Approximate values from a learned model for possibly hypothetical materials

crystal; symmetry; case; theory; remark; result
CdTe(110)/Te(10-10) heterojunction; -; -; ML-r²SCAN+rVV10 with HSE06 band edges; -; valence offset (film less substrate) -0.5 eV
CaAs2Se4; P4/mmm; -; ML-r²SCAN; -; bulk modulus 45 GPa
Sr(NO3)2; Pa-3; oxygen self-interstitial (O_i); ML-r²SCAN with HSE06 band edges; further charges may be stable; transition level above valence band (+1/0) 1.7 eV
ThSn6Ru4Te6; R-3; -; ML-r²SCAN; -; formation energy -0.4 eV/atom
Pd9Mg3B; P4mm; -; ML-r²SCAN; -; predicted band gap 0.0 eV
Na2Li2CaU3N8; P1; -; ML-r²SCAN; -; shear modulus 50 GPa
Sc6Cu7Sb4S6; R3; -; ML-r²SCAN; -; phonon-limited resistivity at 300 K 61 μΩ cm
Bi3Ta on an a-HfSiO4 substrate, with 2 O/nm² at the interface; -; -; ML-r²SCAN; "a learned potential made the glass; this method failed a lab check"; effective work function 4.7 eV